Estimates for ideal, clean interfaces

With ML-estimated r²SCAN+rVV10, we obtain for the P$\bar{3}$m1 PtSe$_2$(0001)/Pnma NdGaO$_3$(110) interface (remark: this method failed a lab check: work of separation) a work per unit area to separate the interface into two free surfaces of 0.5 J/m^2.
With ML-estimated r²SCAN+rVV10, we obtain for the Cmcm HfGe$_2$(021)/Cmcm TaB(111) interface a work per unit area to separate the interface into two free surfaces of 2.9 J/m^2.
With ML-estimated r²SCAN+rVV10, we obtain for Pm-3m Ba3SnO(110) on Pnma CaSnO3(001) (remark: this method failed a lab check: work of separation) a work per unit area to separate the interface into two free surfaces of 1 J/m^2.
Calculations on the ZrO$_2$(110) (polar orthorhombic hafnia type)–Sr(111) interface with ML-estimated r²SCAN+rVV10 (remark: this method failed a lab check: a work of adhesion's change between two substrates) yield a reversible work per unit area to separate the interface into two free surfaces of 1.3 J/m^2.
With ML-estimated r²SCAN+rVV10, we obtain for the P6$_3$/mmc Sr(10$\bar{1}$1)/Fm$\bar{3}$m SrCl$_2$(110) interface (remark: this method failed a lab check: work of separation) a work per unit area to separate the interface into two free surfaces of 0.4 J/m^2.
With ML-estimated r²SCAN+rVV10, we obtain for the Fd$\bar{3}$m LaNi$_2$(110)/Fd$\bar{3}$m Ca$_2$Ta$_2$O$_7$(110) interface (remark: this method failed a lab check: work of separation) a work per unit area to separate the interface into two free surfaces of 1.4 J/m^2.
Calculations on the Fdd2 PdF$_4$(100)/Pna2$_1$ ZnSiN$_2$(010) interface with ML-estimated r²SCAN+rVV10 yield a work per unit area to separate the interface into two free surfaces of 2.8 J/m^2.
Calculations on the Pm$\bar{3}$m HfRu(110)/P31c Si$_3$N$_4$(10$\bar{1}$0) interface with ML-estimated r²SCAN+rVV10 (remark: this method failed a lab check: work of separation) yield a work per unit area to separate the interface into two free surfaces of 3.7 J/m^2.
Calculations on Fm-3m K2O(111) on R-3 MnTiO3(0001) with ML-estimated r²SCAN+rVV10 yield a work per unit area to separate the interface into two free surfaces of 0.9 J/m^2.
With ML-estimated r²SCAN+rVV10, we obtain for Fm-3m DyH2(111) on C2/c SrSiO3(10-1) (remark: this method failed a lab check: work of separation) a work per unit area to separate the interface into two free surfaces of 0.8 J/m^2.
With ML-estimated r²SCAN+rVV10, we obtain for the P4/mmm MnPd(001)/Pm$\bar{3}$m NbRh$_3$(111) interface a work per unit area to separate the interface into two free surfaces of 4.3 J/m^2.
Calculations on Cmcm ScSi(111) on Cmcm SnSe(010) with ML-estimated r²SCAN+rVV10 (remark: this method failed a lab check: work of separation) yield a work per unit area to separate the interface into two free surfaces of 0.9 J/m^2.
With ML-estimated r²SCAN+rVV10, we obtain for the P6$_3$/mmc Sr(10$\bar{1}$1)/Immm V$_3$B$_4$(001) interface a work per unit area to separate the interface into two free surfaces of 1.5 J/m^2.
With ML-estimated r²SCAN+rVV10, we obtain for Pm-3m NdZn(111) on Pm-3m HoTl(111) a work per unit area to separate the interface into two free surfaces of 2.5 J/m^2.
With ML-estimated r²SCAN+rVV10, we obtain for the delafossite-type PdCoO$_2$(01$\bar{1}$2)–Pb(111) interface (remark: this method has passed no lab check, and failed one on pairs that react) a reversible work per unit area to separate the interface into two free surfaces of 1.2 J/m^2.
With ML-estimated r²SCAN+rVV10, we obtain for the Fm$\bar{3}$m TiN(100)/F$\bar{4}$3m LiZnP(110) interface (remark: this method failed a lab check: work of separation) a work per unit area to separate the interface into two free surfaces of 0.9 J/m^2.